Approximate values from a learned model.

ML-r2SCAN gives orthorhombic AuTh3N (Cmcm) an energy of formation of -0.94 eV/atom. ML-r2SCAN gives O-terminated diamond (100) with a HfPt3 overlayer an interface energy of -1.58 J/m². ML-r2SCAN gives a-HfO2 with a crystalline Ta3Nb metal gate, interfacial oxygen 7 nm⁻² (remark: a learned potential made the glass) a unrelaxed work of separation of 2.69 J/m². ML-r2SCAN gives V_O (q = 0) in srilankite Ti2ZrO6 (O-rich conditions) a defect formation energy of 5.77 eV. ML-r²SCAN+rVV10 gives monoclinic zinc aluminum selenide (C2) (remark: without LO-TO splitting) a top optical phonon of 389 cm-1. ML-r²SCAN+rVV10 gives amorphous Ag75Lu25 oxide (remark: a learned potential made the glass) a density of 8.39 g/cm³. an ML model of a dielectric-dependent hybrid + spin-orbit coupling predicts that the LaAlxY1−xO3 (x = 0.75)–SrGeO3 heterointerface (substrate: SrTiO3(001)) (remark: this method failed a lab check) has a hole barrier from the first layer into the second of -0.03 eV. ML-r²SCAN+rVV10 with HSE06 band edges predicts that Ba(110) on MgAl2O4(001) (spinel structure) has an electron barrier of 1.48 eV.